Neural-network predictions for materials that may not exist.

trifluorosulfonium tetrafluoroborate ((SF3)(BF4)) (F23, #196) | ML-HSE06 hybrid DFT | predicted electronic band gap 7.55 eV
MnBeLa2O6 (Fm-3m, #225) | an ML model of an optimally tuned hybrid with spin-orbit coupling | predicted electronic band gap 3.54 eV
Sc(0001)/InSe monolayer contact | ML-r²SCAN+rVV10 | W_ad (unrelaxed) 5.61 J m⁻²
Rb5P6 (C2/m, #12) | ML-HSE06 hybrid DFT | predicted electronic band gap 0.44 eV
amorphous 89.5SiO2-10.5Al2O3 (mol%) | ML-r2SCAN meta-GGA (remark: a learned potential made the glass) | E_form -2.93 eV atom⁻¹
C12H18N2O4 (P21, #4) | ML-r²SCAN+U | predicted electronic band gap 4.67 eV
ZnO(10-10)–YRh interface | ML-r²SCAN with HSE06 band edges (remark: this method failed a lab check) | n-type Schottky barrier height -0.30 eV
Im-3m Ta(110) on Pmn21 Ag3PS4(010) | ML-r²SCAN+rVV10 with HSE06 band edges (remark: this method failed a lab check) | n-type Schottky barrier height 1.43 eV
CrV3N4 (P21, #4) | ML-r2SCAN meta-GGA | predicted electronic band gap 0.00 eV
MgZn6Ga8 (R-3) | ML-r2SCAN meta-GGA | bulk modulus 64 GPa
Cmcm LaRh(001) on I-42d ZnGeAs2(110) | ML-r²SCAN+rVV10 with HSE06 band edges (remark: this method failed a lab check) | n-type Schottky barrier height 0.57 eV
TaB2(10-11) [P6/mmm]/CuScS2(11-20) [P3m1] interface | ML-r²SCAN+rVV10 (remark: this method failed a lab check) | separation work 1.21 J m⁻²
SrHfO3/PbHfO3 heterostructure, strained to SrTiO3 (001) | an ML model of a dielectric-dependent hybrid with spin–orbit coupling (remark: this method failed a lab check) | conduction-band edge of PbHfO3 above that of SrHfO3 -1.97 eV
Fe47Co21B22Zr10 metallic glass | ML-r2SCAN meta-GGA (remark: a learned potential made the glass) | mass density (ρ) 7.41 g/cm3
amorphous Sc0.6Tb0.4O1.5 on top of GaN | ML-r²SCAN with hybrid band edges (remark: a learned potential made the glass; this method failed a lab check; 4f levels left out) | conduction band offset (Sc0.6Tb0.4O1.5 relative to GaN) 1.56 eV
Cd4RbP3 (P4/mmm, #123) | ML-PBEsol+U | electronic part of the relative permittivity (ε_el) 9.9
lithium gallium ditelluride (LiGaTe2) (I-42d, #122), Li vacancy | ML-r²SCAN with HSE06 band edges (remark: further charges may be stable) | charge-state transition level (0/1-) referenced to the VBM 0.28 eV
a-Ga6Sb4S90 | ML-r²SCAN+rVV10 (remark: a learned potential made the glass) | mass density (ρ) 2.34 g/cm3
LaAlSiNiPd4 (P-3m1) | ML-r2SCAN meta-GGA | bulk modulus 131 GPa
C12H10N4O2 (P21/c, #14), neutral C vacancy, carbon-rich environment | ML-r2SCAN meta-GGA | formation energy E_f 0.31 eV
Na(110) on NaF(001) | ML-r²SCAN+rVV10 with HSE06 band edges | n-type Schottky barrier height 1.92 eV
Mo(110) [Im-3m]/CsF(110) [Fm-3m] Schottky contact | ML-r²SCAN+rVV10 with HSE06 band edges (remark: this method failed a lab check) | n-type Schottky barrier height 1.92 eV
SrMgC2O6 (R-3, #148), substitutional Ba on the Mg site, under the most favorable growth conditions for the defect | ML-r²SCAN with HSE06 band edges (remark: further charges may be stable) | energy of defect formation with the Fermi level at the gap centre 2.39 eV
In12Li3H9S16O8 (Cm, #8) | ML-r2SCAN meta-GGA (remark: without LO-TO splitting) | highest optical phonon frequency at Γ 3372 1/cm